# Properties predicted by machine learning for real and hypothetical materials

compound, space group, method, result
Mn1 Pt9 Sc2, "P4/mmm, No. 123", ML-r²SCAN, atomization energy per atom with SOC 5.7 eV atom⁻¹
Be1 H4 Mg1, "I41/amd, No. 141", ML-r2SCAN+rVV10, phonon free energy at 298 K 156 meV atom⁻¹